{"compound": "Sc3Ni2Ca", "space_group": "P4/mmm, no. 123", "method": "ML-DFT-r2SCAN", "highest plasma frequency [eV]": 4.54}
{"compound": "Hf5Pt2As", "space_group": "I4/mcm, no. 140", "method": "ML-DFT-r2SCAN", "highest plasma frequency [eV]": 2.88}
{"compound": "Ca9La2Ga10Sb12Pd5", "space_group": "P21/c, no. 14", "method": "ML-DFT-r2SCAN", "highest plasma frequency [eV]": 2.31}
{"compound": "Tb2Cu2In", "space_group": "P4/mbm, no. 127", "method": "ML-DFT-r2SCAN", "highest plasma frequency [eV]": 4.82}